Estimates, from a fitted model

compound | ML-estimated band-gap energy [electron volts]
Al₀.₈₄Ga₀.₁₆P (aluminum gallium phosphide) is 2.47
SnAgGaGe₃S₉ is 2.24
Rb₂Cd₀.₀₄Hg₁.₉₆PdBr₈ is 2.18
AlAgS₂O₈ is 5.69
N2SeZr2 is 2.52
Ag2Cu(TaO3)4 is 2.73
InSb₀.₉₅P₀.₀₅ is 0.18
Mg₁₂Si₁₇B₈O₅₈ is 8.10
CuGa₀.₃₅B₀.₆₅O₂ is 2.68
Hg₃Se₂Br₁.₈₈Cl₀.₁₂ is 2.26
AgZn₂Al₀.₉₆Ga₀.₀₄Se₄ is 2.35
Cs₃RhBr₆ (cesium rhodium bromide) is 1.91
SrGe₃O₇ is 4.89
Cu₀.₀₈Li₀.₉₂GaO₂ (copper lithium gallium oxide) is 3.15
GaSe2 is 1.96
Pr₂CeTbP₂S₁₁ is 2.34
cubic Ba₀.₃₇Fe₀.₆₃S (barium iron sulfide) [Fm-3m] is 0.14
Rb2AlP2S7 [C2/m] is 3.09
ZrSiGeO6 is 5.87
Ag3SeBr is 0.83
CsCoBr₁.₆F₁.₄ is 3.30
Fe₀.₉₉Te₀.₄Se₀.₆ is 0.58
Fe2Ge2O9Pb2 is 2.50
MgB₂Se₄ is 2.85
orthorhombic La₂GdCuS₅ (lanthanum gadolinium copper sulfide) [Pnma] is 1.81
InCu2GeSe4 is 1.11
SrK₀.₁Rb₁.₉SiS₄ is 4.00
SbS2 is 1.65
HgSb₂Se₄ is 1.05
Ho3.5Lu1.5V2O12 [C2] is 2.40
ZnTl₂GeS₄ is 2.38
DySBr is 3.58